Surrogate-model predictions

When the SrPd5(0001)/SrSn(001) interface is calculated with ML-estimated r2SCAN+rVV10, the W_sep is 2.66 J/m2.